Source of all values: a machine-learned model estimating the named method's output, not calculations or measurements. Some random noise has been added.

The overall binding energy that estimated HSE assigns to a dopant-vacancy complex of composition NBeV in diamond-cubic germanium (remark: all defects neutral) is 2.6 eV.
At the estimated r²SCAN+rVV10 level, the work of separation for a film of W(110) on baddeleyite-structured HfO2(001) with 4.4 nitrogen atoms per square nanometre at the interface (remark: this method failed a lab check: a work of adhesion's change between two substrates) is about 2.3 J/m².
What does estimated r²SCAN give for the interfacial segregation energy (energy at the preferred interface site, taking the semiconductor interior as zero) of the antimony-on-Si substitution at the junction of SiO2 and Si(001) (remark: an idealized interface; a learned potential made the glass)? -0.7 eV.
Q: What is the estimated r²SCAN+rVV10 separation energy per unit area (after relaxation, impurity kept on the side that minimizes the energy) for CaF2(110) coated with RuAl(110), with fluorine at an areal density of 3.6 nm^-2 at the boundary (remark: this method failed a lab check: a work of adhesion's change between two substrates)? A: 0.7 J/m².
Based on estimated HSE, the binding energy (positive if they attract) (between neutral defects) for the complex formed by Br replacing O and the Nb interstitial (Br(O)–Nb(i)) in zircon-type ZrSiO4 is estimated at -0.95 eV.
The estimated HSE functional places the binding energy (positive if they attract) (between neutral defects) for La on Ge's site next to interstitial Hf in zinc-blende SiGe (F-43m, an ordered alloy) at 2.55 eV.
The estimated r²SCAN prediction for the interfacial segregation energy of the bismuth-on-Si substitution placed at the Sr (fcc)-on-SiGe(001) interface (remark: an idealized interface) is -2.1 eV.
If you need the relaxed work of separation (cost per unit area of detaching the film, with the impurity on the more favourable face) for Al(111) in contact with B-terminated HfB2(0001) across an interface containing a sheet density of 1.3e15 aluminum atoms per cm² (remark: not checked against measurements), estimated r²SCAN gives 1.6 J/m².
The value we adopt for the estimated HSE neutral-interstitial binding energy of a single nitrogen interstitial added to the dopant-decorated vacancy PV in germanium (Ge) is 3.2 eV.
Here the segregation energy (dopant energy at the best interface site minus that inside the semiconductor) for the CoSi2/Si(110) interface with substitutional aluminum (remark: an idealized interface) is given by estimated r²SCAN as about -1.6 eV.
[estimated r²SCAN] The segregation energy per atom (most stable interface position minus a position inside the semiconductor) for phosphorus on the Si sublattice at the junction of In0.8Nb0.2O1.7 and Si(001) (remark: an idealized interface; a learned potential made the glass) is about -0.9 eV.
